Properties predicted by machine learning for real and hypothetical materials.

With ML-DFT (r2SCAN), we obtain for Pr₃Mg₃Ga₂Pt (P4/nmm, No. 129) an interband ε2 (1.25 eV) of 28. Calculations on La₂YbH₈ (Immm, No. 71) with ML-DFT (r2SCAN) yield an interband ε2 (1.25 eV) of 2.7. Calculations on NiInBi2 (P-3m1) with ML-DFT (r2SCAN) yield an interband ε2 (1.25 eV) of 39. With ML-DFT (r2SCAN), we obtain for Pt₃Al₅ (Cmmm, No. 65) an interband ε2 (1.25 eV) of 20. With ML-DFT (r2SCAN), we obtain for Ca₃HfIn₁₂Ga₉Mo₇ (R3̄m, No. 166) an interband ε2 (1.25 eV) of 25. Calculations on Y₂ZnSi (Amm2, No. 38) with ML-DFT (r2SCAN) yield an interband ε2 (1.25 eV) of 18. Calculations on YMgSn₂Rh₂ (R3m, No. 160) with ML-DFT (r2SCAN) yield an interband ε2 (1.25 eV) of 18. With ML-DFT (r2SCAN), we obtain for Nb₆Mn₅Cu (Immm, No. 71) an interband ε2 (1.25 eV) of 38.